Estimates for ideal, clean interfaces

Q: What does ML-r²SCAN+rVV10 give for a Pm$\bar{3}$m TbHg(100)/Pm$\bar{3}$m LuMg(100) junction?
A: The work of separation is 2.8 J/m².

Task: estimate the ML-r²SCAN+rVV10 result for a Fm$\bar{3}$m LiCl(100)/P$\bar{4}$3m Cu$_3$NbS$_4$(100) junction.
Answer: work of separation 0.4 J/m²

Q: What does ML-r²SCAN+rVV10 give for Fm-3m NdSb(100) on R-3m PdCoO2(01-15)?
A: The work of separation is 2.4 J/m².

Task: estimate the ML-r²SCAN+rVV10 result for R3m MoS2(0001) on R-3c LaAlO3(01-12).
Answer: work of separation 0.4 J/m²

Q: What does ML-r²SCAN+rVV10 give for a P4/mmm PdHg(101)/I4$_1$/amd SrCu$_2$O$_2$(101) junction (remark: this method failed a lab check: work of separation)?
A: The work of separation is 1 J/m².

Q: What does ML-r²SCAN+rVV10 give for a Pm$\bar{3}$m Pd$_3$Sn(110)/P4$_1$2$_1$2 SiO$_2$(100) junction (remark: this method failed a lab check: work of separation)?
A: The work of separation is 1.9 J/m².

Q: What does ML-r²SCAN+rVV10 give for Mo(110) on Nb-ended NbB2(0001) (aluminium diboride structure) (remark: this method has passed no lab check, and failed one on pairs that react)?
A: The work of separation is 5.5 J/m².

Task: estimate the ML-r²SCAN+rVV10 result for a P6$_3$/mmc Mg(10$\bar{1}$0)/P6$_3$/mmc CrSb(0001) junction.
Answer: work of separation 1.6 J/m²

Task: estimate the ML-r²SCAN+rVV10 result for a Pm$\bar{3}$m TmAu(110)/F$\bar{4}$3m CuI(110) junction (remark: this method failed a lab check: work of separation).
Answer: work of separation 1.4 J/m²

Q: What does ML-r²SCAN+rVV10 give for the TaSi$_2$(10$\bar{1}$1) (C40 structure)/Ca(001) interface (remark: this method has passed no lab check, and failed one on pairs that react)?
A: The work of separation is 2.1 J/m².

Task: estimate the ML-r²SCAN+rVV10 result for an I4$_1$/a BaMoO$_4$(101)/P$\bar{3}$m1 Mg$_3$Sb$_2$(10$\bar{1}$1) junction.
Answer: work of separation 0.5 J/m²

Q: What does ML-r²SCAN+rVV10 give for a Pmmn TaNi$_3$(010)/I$\bar{4}$2d AgInTe$_2$(110) junction (remark: this method failed a lab check: work of separation)?
A: The work of separation is 2.5 J/m².